Machine-learning estimates, not calculations

Q: What does surrogate HSE06 give for a single O vacancy and the Fe-on-Zr substitution on neighbouring sites in baddeleyite (ZrO2)?
A: The binding energy (positive if they attract) (Fermi level at mid-gap) is 0.92 eV.

Task: estimate the ML-predicted HSE06 result for the 1NN complex of a single Te atom replacing O with the O monovacancy in wurtzite BeO.
Answer: binding energy when E_F lies at the valence band's top -1.36 eV

Task: estimate the ML-estimated HSE06 result for yttrium replacing a cerium atom next to interstitial manganese in fluorite CeO2.
Answer: binding energy (positive if they attract) (Y_Ce(-1) + Mn_i(-1) → Y_Ce–Mn_i(-2)) 0.32 eV

Q: What does ML-HSE06 give for the nearest-neighbour pair of Hf occupying one Ga site and an interstitial Cr atom in wurtzite GaN?
A: The binding energy (positive if they attract) (Fermi level at the conduction band's bottom) is 0.43 eV.

Q: What does ML-predicted HSE06 give for the Mn_Ga-V_In complex in In0.5Ga0.5As, with In and Ga in alternate (001) planes (the real alloy is mostly random)?
A: The charge-neutral pair binding energy is 0.32 eV.

Q: What does ML-estimated HSE06 give for a nearest-neighbor pair of an extra, interstitial Na atom and Si replacing a Sn atom in rutile SnO2?
A: The reaction energy gain for Si_Sn(0) + Na_i(+1) → Si_Sn–Na_i(+1) is 0.35 eV.

Task: estimate the ML-HSE06 result for an extra, interstitial lithium atom beside interstitial iron in litharge-type SnO.
Answer: binding energy for Fe_i(+2) + Li_i(+1) → Fe_i–Li_i(+3) -0.21 eV

Task: estimate the ML-estimated HSE06 result for a complex of lanthanum on the boron site and substitutional yttrium on the boron sublattice in h-BN (P63/mmc).
Answer: binding energy at E_F = the valence band's top 0.79 eV

Q: What does ML-predicted hybrid DFT (HSE06) give for a vanadium interstitial defect adjacent to antisite Si on the N sublattice in β-Si3N4?
A: The binding energy (positive if they attract) (Si_N(-1) + vanadium_i(-1) → Si_N–vanadium_i(-2)) is 0.88 eV.

Q: What does ML-predicted HSE06 give for one Sn atom in place of a host Al atom directly beside La occupying one O site in rhombohedral LaAlO3?
A: The pair binding energy (La_O(0) + Sn_Al(0) + e⁻ → La_O–Sn_Al(-1)) is 1.27 eV.

Q: What does surrogate HSE06 give for a single Ba atom replacing In and Te substituting for P side by side in zinc-blende InP?
A: The binding energy with pair and constituents neutral is 1.47 eV.

Q: What does ML-predicted HSE06 give for a S atom occupying a C site next to a Cu_i interstitial in diamond (C)?
A: The pair binding energy (S_C(+1) + Cu_i(0) → S_C–Cu_i(+1)) is 2.28 eV.

Q: What does estimated HSE06 give for an extra, interstitial hydrogen atom beside a cobalt interstitial in monoclinic HfO2?
A: The binding energy (positive if they attract) (Co_i(0) + H_i(-1) → Co_i–H_i(-1)) is 0.36 eV.

Task: estimate the surrogate HSE06 result for F substituting for O next to the O_i defect in α-quartz SiO2.
Answer: E_B (neutral) 4.67 eV

Task: estimate the estimated HSE06 result for Ti occupying one Al site and one Li atom in an interstitial position on neighbouring sites in α-Al2O3 (R-3c).
Answer: binding energy evaluated at mid-gap 0.1 eV

Task: estimate the ML-predicted HSE06 result for a complex of F on the S site and substitutional Sn on the Zn sublattice in zinc-blende ZnS (F-43m).
Answer: defect-pair binding energy for F_S(+1) + Sn_Zn(0) → F_S–Sn_Zn(+1) 1.26 eV

Q: What does ML-HSE06 give for the Si vacancy and a single Co interstitial side by side in diamond cubic Si (Fd-3m)?
A: The binding energy evaluated at mid-gap is 1.59 eV.

Q: What does ML-predicted HSE06 give for the Ca_Ga-Te_As complex in zinc-blende GaAs?
A: The pair binding energy at total charge 0 is 0.43 eV.

Q: What does surrogate HSE06 give for a single Al atom replacing Zr immediately neighbouring a single Na atom replacing Hf in HfZrO4 (Pc) (an ordered alloy)?
A: The pair binding energy (Al_Zr(-1) + Na_Hf(0) → Al_Zr–Na_Hf(-1)) is 1.15 eV.

Q: What does ML-HSE06 give for Br on O's site next to Nb on Zn's site in zincite (ZnO)?
A: The fixed-charge binding energy for Br_O(+1) + Nb_Zn(+2) → Br_O–Nb_Zn(+3) is -1.07 eV.

Task: estimate the ML-estimated HSE06 result for a complex of Al substituting for Ga and N substituting for P in zinc-blende GaP.
Answer: fixed-charge binding energy for Al_Ga(0) + N_P(0) → Al_Ga–N_P(0) 0.25 eV

Q: What does ML-predicted HSE06 give for the Ga_Al-Fe_i pair in wurtzite AlN?
A: The binding energy for all-neutral constituents is 0.11 eV.

Q: What does ML-HSE06 give for the Be_Ga-Te_O complex in β-Ga2O3?
A: The stabilization energy of the pair in Be_Ga(0) + Te_O(+3) → Be_Ga–Te_O(+3) is 3.03 eV.

Task: estimate the ML-HSE06 result for As on Sr's site next to Mn on Ti's site in tetragonal SrTiO3.
Answer: binding energy, neutral complex from neutral partners 1.39 eV

Q: What does surrogate HSE06 give for K on Ca's site next to interstitial F in fluorite CaF2?
A: The stabilization energy of the pair in K_Ca(-1) + F_i(-1) → K_Ca–F_i(-2) is -0.05 eV.

Q: What does ML-HSE06 give for one Mg atom in place of a host Si atom adjacent to the S_C substitutional defect in 4H-SiC?
A: The E_B (neutral) is 6.18 eV.

Task: estimate the surrogate HSE06 result for Sc on Zn's site next to interstitial H in zinc-blende ZnTe.
Answer: reaction energy gain for Sc_Zn(+1) + H_i(-1) → Sc_Zn–H_i(0) 0.77 eV

Q: What does ML-HSE06 give for S on the O site beside a Be atom occupying a Ge site in hexagonal GeO2?
A: The binding energy (positive if they attract) (Be_Ge(0) + S_O(+2) → Be_Ge–S_O(+2)) is 4.22 eV.

Q: What does ML-estimated HSE06 give for an extra, interstitial Be atom next to a F_i interstitial in diamond-cubic Ge (Fd-3m)?
A: The neutral-state association energy is 1.09 eV.

Q: What does ML-estimated HSE06 give for substitutional Ge on the Sc sublattice paired with a Ti atom occupying a Sc site in cubic Sc2O3 (Ia-3)?
A: The binding energy of the +2 complex is 0.01 eV.

Q: What does ML-estimated HSE06 give for the first-neighbour pair formed by Ga substituting for Ti and Zn at a site normally held by Ti in anatase TiO2?
A: The Fermi-level-dependent binding energy at the host's own trapped hole's level is 0.58 eV.

Task: estimate the ML-estimated HSE06 result for the first-neighbour pair formed by C occupying one Si site and one O atom in place of a host Si atom in SiGe, ordered as zinc blende (the real alloy is random).
Answer: E_B (neutral) 0.4 eV